# Surrogate-model predictions for known or invented materials

[ML-r²SCAN+U] V2W3O14 (space group P2/c), (010) surface: valence band maximum below the vacuum level = 8.46 eV
[ML-HSE06] BaSrTiF₆ (space group P2₁): predicted VBM–CBM gap = 2.75 eV
[ML-r²SCAN+rVV10] melt-quenched amorphous B₀.₅₃Si₀.₄₇O₁.₅₆N₀.₁₂ (remark: a learned potential made the glass): E_form = -2.59 eV per atom
[ML-PBEsol] Sc4MgInOs4 (space group P4/m): compression modulus = 146 GPa
[ML-HSE06] Cs₂NdBiTe₂O₂ (space group P-1): ΔH_f = -1.63 eV per atom
[ML-HSE06] ringwoodite (magnesium orthosilicate), C substitutional on O (remark: further charges may be stable): trap level E_t − E_v (0/-) = 4.42 eV
[ML-r2SCAN] ZnGa₂GeAsP₃ (space group Pc): hole eff. mass = 0.41 m0
[ML-r²SCAN+rVV10] Tl₃USb₃S₈ (space group P1), (1-10) surface plane: valence band maximum below the vacuum level = 4.56 eV
[ML-r²SCAN+rVV10] Be₂C₃ (space group C2/m): compression modulus = 184 GPa
[ML-r2SCAN] BaRaLaNbN₄ (space group P2₁/m), (10-1) surface plane, from the bulk band edges: valence band maximum below the vacuum level = 2.22 eV
[ML-r²SCAN+rVV10] Pt(001) in contact with tungsten carbide-type TaN(10−10) (remark: this method failed a lab check): work of separation = 2.78 J/m²
[ML-r²SCAN+rVV10] AuSiSe (space group Ibam): G-modulus = 15.8 GPa
[ML-r²SCAN+rVV10 with HSE06 band edges] Cr(110) in contact with Ca-ended CaSnO₃(010): φ_Bn = 0.13 eV
[ML-r2SCAN] BaRa₂Be₂H₁₀ (space group R3m), at 300 K: lattice thermal conductivity κ_l in the absence of isotopic disorder = 3.3 W m⁻¹ K⁻¹
[ML-r²SCAN, from the Fermi surface] MoPdPt (space group Pmmn): directionally averaged Drude plasma energy = 5.64 eV
[ML-r²SCAN+rVV10 with HSE06 band edges] Cu(111) in contact with tetragonal zirconia-type ZrO₂(101): φ_Bn = 1.67 eV
[ML-r2SCAN] Hf6Nb4Ni3Ge9 (space group Imm2): G-modulus = 98 GPa
[ML-PBE0] scandium borate (ScBO₃) (space group Imma) (remark: without LO-TO splitting): highest phonon wavenumber at q = 0 (without LO–TO splitting) = 1323 cm-1
[ML-r2SCAN] La2Dy2Mg2InAl (space group P-4m2): G-modulus = 29.4 GPa
[ML-r2SCAN] melt-quenched amorphous Te₀.₃₇Hf₀.₃₄Lu₀.₂₉O₀.₇₄N₀.₇₄ (remark: a learned potential made the glass): total dielectric constant (electronic + ionic) = 21.4
[ML-r²SCAN+rVV10] P63/mmc Ti2AlN(0001) on F-43m GaN(110) (remark: this method failed a lab check): work of separation = 4.03 J/m²
[ML-r²SCAN+rVV10, without spin-orbit coupling, averaged at 300 K, over all directions] Ba₄HfS₆ (space group R-3c): mean hole effective mass m_h* = 1.67 m0
[ML-HSE06 + SOC] In₀.₃₁₂₅Ga₀.₆₈₇₅P/GaP, pseudomorphic on Si₀.₂₅Ge₀.₇₅(001) (remark: this method failed a lab check): band offset CBM(GaP) − CBM(In₀.₃₁₂₅Ga₀.₆₈₇₅P) = -0.24 eV
[ML-r2SCAN] ordered YSi₀.₅Ge₀.₅PtSe₂ (space group P4mm): plasma energy = 3.41 eV
[ML-HSE06] amorphous Ta50Si43La7 oxide (remark: a learned potential made the glass): predicted bandgap with tail states = 5.02 eV
[ML-r2SCAN] VIr₇N₁₆ (space group P1): ΔH_f = 0.19 eV per atom
[ML-r²SCAN with HSE06's shift] amorphous S53Hf23B18Al6 oxynitride with 41% N (remark: a learned potential made the glass; this method failed a lab check): predicted optical band gap (Tauc) = 3.91 eV
[ML-r²SCAN+rVV10] melt-quenched amorphous H₁₅N₆₁Si₂₄ (density 2.062 g/cm³) (remark: a learned potential made the glass): Young's modulus = 116 GPa
[ML-r2SCAN] LiCdAsSe₄ (space group I-4), (112) surface plane: surface energy γ = 0.30 J/m²
[ML-r²SCAN+rVV10] melt-quenched amorphous SiO₂–CaO (81 mol% SiO₂, 19 mol% CaO) (remark: a learned potential made the glass): E_form = -3.05 eV per atom
[an ML model of the study of a defect (r²SCAN, against HSE06's band edges)] AgCu2TaS4 (space group P-42m), interstitial Pd (remark: further charges may be stable): ΔH_f of the defect at E_F = E_VBM + E_g/2 in its most favorable growth limit = 1.44 eV
[ML-r²SCAN+rVV10] BaZnSiS₄ (space group Ama2): low-frequency dielectric constant = 8.2